Estimates, from a fitted model

# ML-estimated band gap energy [eV]; ML-estimated shear modulus G [GPa]; ML-estimated coefficient of linear thermal expansion [10⁻⁶ K⁻¹]
EuSc0.99Al0.01CuS3 | 1.65, 38.3, 12.9
Cr6CsInSe14Zn3 | 1.15, 27.8, 10.7
S8Se3Ta2 | 1.15, 13.6, 17.0
Si1.9Cu0.1S3 | 2.24, 12.6, 14.6
O4PdSe2Ta2 | 0.82, 44.4, 7.6
NbCu2.76Ag0.24Te4 | 1.37, 20.8, 12.6
AlSb0.3As0.7 | 1.75, 38.9, 4.4
Na3N0.95O0.05 | 1.25, 8.9, 35.3
K0.27Cs0.73Cl | 8.02, 9.1, 44.6
P2Pd3S7.84O0.16 | 2.14, 10.1, 15.5
Tl2Cd3Se4 | 1.70, 13.7, 14.5
Ag3S0.96O0.04Br | 1.05, 10.8, 21.3
AgBS2 (R3c) | 2.84, 9.4, 12.7
SnS0.9Se1.1 | 1.55, 19.9, 11.8
Rb2MnIn2S6 | 2.42, 12.6, 17.6
GeS1.96Te0.04 | 3.19, 13.1, 9.7
K0.9Rb0.1EuRuO4 | 1.17, 46.9, 11.0
CuAl0.27Ga0.73S2 | 2.64, 36.3, 8.4
Sr3MgSb2O7 | 3.43, 37.9, 12.5
As8In7Y (F-43m) | 0.57, 25.9, 6.6
LiGa0.41In0.59Te2 | 1.80, 12.0, 10.1
HfCl3.68Ta0.32 | 1.35, 11.4, 20.3
Cu2FeSnTe4 (Pmn21) | 0.77, 19.2, 9.0
Rb0.64Tl0.16Fe1.6SeS | 0.69, 13.8, 19.4
Tl1.9Ag0.1Hg3Se4 | 1.49, 11.2, 21.7
Cr3Cs3S20Si7 | 2.06, 15.9, 14.4
TbN0.92Ag0.08 | 1.46, 97, 9.2
Hg0.1Sn0.9F2 | 4.06, 8.6, 25.0
Na2BeSiTe4 (I-4) | 1.86, 10.2, 24.2
F7Hf2Na | 3.36, 29.0, 14.6
WSe1.64Te0.36 | 1.46, 33.7, 8.0
LiNb0.99Sb0.01In0.0165O3 | 3.75, 62, 14.1